We used a machine-learned model to estimate what the named method would give for every value below; these are not calculations or measurements. Some random noise has been added.

Note on the Ag(001)-on-Mo₂C(111) interface carrying a sheet density of 2.0e14 C atoms per cm² (remark: this method has passed no lab check, and failed one on pairs that react): work of separation after relaxation with ML-r²SCAN+rVV10 is 1.9 J/m^2.
The value we adopt for the ML-DFT (r2SCAN) relaxed film-substrate work of separation of Mg(0001) in contact with YSi(010) across an interface containing an amount of O equivalent to 1.09 ML (remark: not checked against measurements) is 1.31 J/m^2.
For reference, the ML-r²SCAN+rVV10 relaxed separation energy per unit area for an interface holding 2/3 ML of N between Co(0001) and Ti-terminated PbTiO₃(100) (remark: this method failed a lab check: a work of adhesion's change between two substrates) is 0.77 J/m^2.
The ML-r²SCAN+rVV10 number for the interfacial work of separation (both surfaces relaxed, impurity retained by the one that binds it more strongly) of Sr(001) on Ti-terminated TiB₂(0001) with H at 0.83 monolayer coverage trapped beneath the film (remark: this method has passed no lab check, and failed one on pairs that react) is about 1.54 J/m^2.
Checked the ML-r²SCAN+rVV10 relaxed separation work (lower of the values for leaving the impurity on the film or on the substrate) for a layer of Pb(001) on a substrate of RuSi(110) with 1.33 ML of Mg sandwiched between them (remark: this method has passed no lab check, and failed one on pairs that react) and got 1.6 J/m^2.
The ML-DFT (r2SCAN) data give the impurity-modified work of separation for the Au(001)-on-NaCl(110) interface carrying 1/2 ML of Al (remark: not checked against measurements) as about 0.5 J/m^2.
The ML-DFT (r2SCAN) value of the work of separation (relaxed, with the impurity staying on whichever surface gives the lower energy) for a layer of Nb(110) on a substrate of TiAl-terminated Ti₃AlC(111) with a sheet density of 3.3e14 C atoms per cm² sandwiched between them (remark: not checked against measurements) is about 4.5 J/m^2.
For the relaxed film-substrate work of separation of TiN(001) on Hf-terminated HfB₂(0001) with 1/2 ML of B between them (remark: not checked against measurements), ML-DFT (r2SCAN) yields about 2.5 J/m^2.
The predicted separation energy per unit area (after relaxation, impurity kept on the side that minimizes the energy) for Au(111) bonded to KCl(001) with C at a dose of 1.1e15 cm^-2 in between (remark: this method failed a lab check: a work of adhesion's change between two substrates), using ML-r²SCAN+rVV10, is 0.4 J/m^2.
The ML-DFT (r2SCAN) result for the work of separation (relaxed, with the impurity staying on whichever surface gives the lower energy) of Sn(100) deposited over Si at an areal density of 5.3 nm^-2 on C49-type TiSi₂(001) (remark: not checked against measurements) is 0.7 J/m^2.
The short answer is that the ML-r²SCAN+rVV10 separation energy per unit area (after relaxation, impurity kept on the side that minimizes the energy) for the Bi(0001)/Ti-terminated TiB₂(0001) interface with S at an areal density of 13.4 nm^-2 (remark: this method has passed no lab check, and failed one on pairs that react) is about 0.72 J/m^2.
In ML-DFT (r2SCAN), the separation energy per unit area (after relaxation, impurity kept on the side that minimizes the energy) associated with RuAl(110) on ReB₂(112̄0) with Cl at 0.42 monolayer coverage where the two meet (remark: not checked against measurements) is 0.53 J/m^2.
In this work, the relaxed interfacial work of separation for Pt(111) in contact with Ta₃N₅(110) across an interface containing 0.81 ML of Al (remark: this method failed its lab check) at the ML-r²SCAN+rVV10 level is 2.3 J/m^2.
The ML-r²SCAN+rVV10 number for the separation energy per unit area (after relaxation, impurity kept on the side that minimizes the energy) of Au(111)/Sc₂O₃(110) with 9.5 atoms/nm² of O between film and substrate (remark: this method failed a lab check: a work of adhesion's change between two substrates) is 1.43 J/m^2.
In ML-DFT (r2SCAN), the relaxed work of separation (impurity left on the energetically preferred surface) associated with NiAl(110) on MgF₂(110) with Si impurities at 1.3e15 cm⁻² where the two meet (remark: not checked against measurements) is about 0.3 J/m^2.
Within the ML-DFT (r2SCAN) approximation, the work of separation for a film of Pd(111) on ZnO(101̄0) with Cl at 9.0 atoms per nm² at the interface (remark: not checked against measurements) takes the value 0.32 J/m^2.
Within ML-DFT (r2SCAN), the work of separation (relaxed, with the impurity staying on whichever surface gives the lower energy) for an interface holding 1.00 ML of O between La(111) and TaC(110) (remark: not checked against measurements) comes to 3.3 J/m^2.
